Surrogate-model predictions (not first-principles results).

ML-DFT (r2SCAN) run on Sr₂Ni₃ZnAl₄ (P-4m2) finished: negative ratio of transverse to axial strain = 0.36
ML-r²SCAN+rVV10 run on Ge₄H₄BaO₆ (P2₁2₁2₁) finished: negative ratio of transverse to axial strain = 0.27
ML-r²SCAN+rVV10 run on TaTi₂ (P6₃/mmc) finished: negative ratio of transverse to axial strain = 0.32
ML-DFT (r2SCAN) run on Ba₇CaGa₄Cu₂Au₆ (P-6m2) finished: negative ratio of transverse to axial strain = 0.36